SrCaAu2Sb2 (space group Pnnm) by ML-r2SCAN+rVV10 => shear modulus 30.8 GPa
Co(0001) bonded to NiSi(210) by ML-r2SCAN+rVV10 (remark: this method failed a lab check) => work of separation 3.59 J/m²
Tl2Po4As4S (space group P2) by ML-r2SCAN, without spin-orbit coupling, averaged at 300 K, over all directions => mean hole mass 0.41 mₑ
tetragonal F7KTl2Zn2 (space group I4/mmm) by ML-r2SCANh => electronic permittivity 2.83
orthorhombic Pt2Si3Y3 (space group Cmcm), (010)-oriented surface by ML-r2SCAN => work function 3.05 eV
amorphous As40Ge23Se28S9 by ML-HSE06 (remark: a learned potential made the glass) => estimated gap without tail states 1.86 eV
tetragonal CuGaTe4Zn2 (space group I-42m), Mg_Ga center by an ML model of the study of a defect (r2SCAN, against HSE06's band edges) (remark: further charges may be stable) => defect's formation energy in mid-gap, under the growth that favours it -0.02 eV
Zn0.5Mg0.5S0.0625Se0.9375/Cd0.3125Mg0.6875S on a (001) InP substrate by ML-HSE06+SOC (remark: this method failed a lab check) => hole barrier from the first layer into the second 0.68 eV
Cu2Au (space group P-3m1), (11-20) surface by ML-r2SCAN => surface energy 1.27 J/m²
triclinic BaHfN2 (space group P-1), Ba_i center by ML-HSE06 (remark: further charges may be stable) => transition level above valence band (+1/0) 2.31 eV
P6_3mc CdBr2(0001) [4H polytype] contacted by Pm-3m YMg(100) by ML-r2SCAN+rVV10 with HSE06 band edges (remark: this method failed a lab check) => electron barrier 0.36 eV
hexagonal N6P3Ti (space group P-62c) by ML-r2SCAN, quasi-harmonic to first order => mean linear thermal expansion at 300 K by r2SCAN 3.3 10⁻⁶/K